{"compound": "RbC8 (rubidium graphite)", "space_group": "Cmmm, orthorhombic", "system": "(111) surface plane", "method": "an ML model of the study of adsorption in HSE06+D4 (starting from r2SCAN's structures)", "O adsorption energy (HSE06+D4) [eV]": -0.11}
{"compound": "Ca2Bi3", "space_group": "Immm", "system": "(001) surface", "method": "ML-RPBE", "COOH adsorption energy (RPBE) [eV]": -0.76}
{"compound": "Y2SiS", "space_group": "R-3m, rhombohedral", "system": "(0001) surface plane", "method": "ML-RPBE", "E_ads(O) from RPBE [eV]": -2.06}
{"compound": "O4CuBi", "space_group": "C2/m, monoclinic", "system": "(310) surface plane", "method": "ML-r²SCAN", "r2SCAN Ead(NH3) [eV]": -1.24}